{"compound": "niobium disilicide (10-11) [P6222] contact to tellurium trioxide (0001) [R-3c]", "method": "ML-r²SCAN+rVV10 with HSE06 band edges", "remark": "this method failed a lab check", "electron barrier [eV]": -0.30}
{"compound": "LiPd(10-11) [P-6m2] contact to beryllium selenide (110) [F-43m]", "method": "ML-r²SCAN+rVV10 with HSE06 band edges", "remark": "this method failed a lab check", "electron barrier [eV]": 1.44}
{"compound": "Yb3Si5(10-10) [P-62m] contact to SmSI(0001) [R-3m]", "method": "ML-r²SCAN+rVV10 with HSE06 band edges", "remark": "this method failed a lab check; 4f levels left out", "electron barrier [eV]": 0.33}
{"compound": "magnesium(10-10) [P63/mmc] contact to boron phosphide (110) [F-43m]", "method": "ML-r²SCAN+rVV10 with HSE06 band edges", "remark": "this method failed a lab check", "electron barrier [eV]": 1.28}
{"compound": "YPd3(100) [Pm-3m] contact to bismuth germanate (110) [I-43d]", "method": "ML-r²SCAN+rVV10 with HSE06 band edges", "remark": "this method failed a lab check", "electron barrier [eV]": 1.69}
{"compound": "yttrium diboride (11-20) [P6/mmm] contact to zinc oxide (11-20) [P63mc]", "method": "ML-r²SCAN+rVV10 with HSE06 band edges", "remark": "this method failed a lab check", "electron barrier [eV]": -0.17}
{"compound": "Fm-3m Au(111) on P-4m2 AlInP2(001) [zincblende (100)]", "method": "ML-r²SCAN+rVV10 with HSE06 band edges", "remark": "this method failed a lab check", "electron barrier [eV]": 1.35}
{"compound": "P63/mmc Ti2AlN(0001) on R-3c InF3(0001)", "method": "ML-r²SCAN+rVV10 with HSE06 band edges", "remark": "this method failed a lab check", "electron barrier [eV]": 0.15}
{"compound": "tantalum disilicide (10-10) [P6422] contact to Mg3NF3(100) [Pm-3m]", "method": "ML-r²SCAN+rVV10 with HSE06 band edges", "remark": "this method failed a lab check", "electron barrier [eV]": 2.02}
{"compound": "LuRh2(110) [Fd-3m] contact to tellurium(10-10) [P3121]", "method": "ML-r²SCAN+rVV10 with HSE06 band edges", "remark": "this method failed a lab check", "electron barrier [eV]": 0.35}
{"compound": "antimony(0001) [R-3m] contact to boron nitride (0001) [P63/mmc]", "method": "ML-r²SCAN+rVV10 with HSE06 band edges", "remark": "this method failed a lab check", "electron barrier [eV]": 2.91}
{"compound": "P3112 V6C5(0001) on R-3 MgTiO3(0001)", "method": "ML-r²SCAN+rVV10 with HSE06 band edges", "remark": "this method failed a lab check", "electron barrier [eV]": 1.66}